# Learned estimates of DFT results for real and hypothetical materials

We ran ML-r2SCAN with HSE06 band edges on the BaGe–CdSe(0001) interface (remark: this method failed a lab check) and found that its electron injection barrier is -0.60 eV. We ran ML-r2SCAN with HSE06 band edges on Fe3Si on Si(001), with segregated Ga (remark: this method failed a lab check) and found that its electron injection barrier is 0.53 eV. We ran ML-r2SCAN with HSE06 band edges on the Ag<sub>3</sub>Sb–ZnO(10-10) interface (remark: this method failed a lab check) and found that its electron injection barrier is 0.16 eV. When the TiCu<sub>2</sub>Al–O-terminated diamond(001) interface is calculated with ML-r2SCAN with HSE06 band edges (remark: this method failed a lab check), the electron injection barrier is 3.09 eV. When Ti2Pd3 on F-terminated diamond(001) is calculated with ML-r2SCAN with HSE06 band edges (remark: this method failed a lab check), the electron injection barrier is 0.66 eV. When Ca5Si3 on ZnO(10-10) is calculated with ML-r2SCAN with HSE06 band edges (remark: this method failed a lab check), the electron injection barrier is -0.16 eV. When ScPt3 on AlGaN2(10-10) is calculated with ML-r2SCAN with HSE06 band edges (remark: this method failed a lab check), the electron injection barrier is 2.04 eV. We ran ML-r2SCAN with HSE06 band edges on VNi2 on GaAs(001) (remark: this method failed a lab check) and found that its electron injection barrier is 0.67 eV. We ran ML-r2SCAN with HSE06 band edges on the ScNi<sub>2</sub>Ga–6H-SiC(000-1) interface (remark: this method failed a lab check) and found that its electron injection barrier is 0.85 eV. When Ta5B6 on GaAs(001) is calculated with ML-r2SCAN with HSE06 band edges (remark: this method failed a lab check), the electron injection barrier is 0.66 eV. When the Sc<sub>3</sub>Si<sub>5</sub>–CdS(0001) interface is calculated with ML-r2SCAN with HSE06 band edges (remark: this method failed a lab check), the electron injection barrier is -0.25 eV. When PdSn4 on SiGe(001) is calculated with ML-r2SCAN with HSE06 band edges (remark: this method failed a lab check), the electron injection barrier is 0.77 eV. When the MoN–6H-SiC(000-1) interface is calculated with ML-r2SCAN with HSE06 band edges (remark: this method failed a lab check), the electron injection barrier is 1.35 eV. We ran ML-r2SCAN with HSE06 band edges on the FeZn<sub>13</sub>–GaN(10-10) interface (remark: this method failed a lab check) and found that its electron injection barrier is 1.22 eV. We ran ML-r2SCAN with HSE06 band edges on the ScGa<sub>2</sub>–4H-SiC(000-1) interface (remark: this method failed a lab check) and found that its electron injection barrier is 1.33 eV. We ran ML-r2SCAN with HSE06 band edges on the CaSi–H-terminated diamond(110) interface (remark: this method failed a lab check) and found that its electron injection barrier is 3.73 eV.